# Machine-learning estimates for possibly hypothetical materials (not simulated directly)

1L InSe on a Cu (100) electrode
functional: ML-r²SCAN+rVV10 with HSE06 band edges
remark: this method failed a lab check
electron injection barrier: 0.23 eV

CsCuBeS$_4$ (I$\bar{4}$)
functional: ML-HSE06+D3
formation energy: -0.65 eV per atom

TiBaSi$_3$ (Cmmm)
functional: ML-r²SCAN, quasi-harmonic to first order
r²SCAN orientation-averaged coefficient of linear thermal expansion at 300 K: 12.2 ×10⁻⁶ K⁻¹

(001)-oriented BaSrFeF$_7$ surface (P2/c), from the bulk band edges
functional: ML-DFT-HSE06
ionization energy: 8.20 eV